Compound, Symmetry, System, Theory, Surface energy per unit area [J/m^2]
Sc3AlN, Pm-3m, (210) surface, ML-r2SCAN meta-GGA, 1.9
Ra₃Si₄F₂(310) slab, "C2/c, #15", -, ML-r2SCAN meta-GGA, 0.5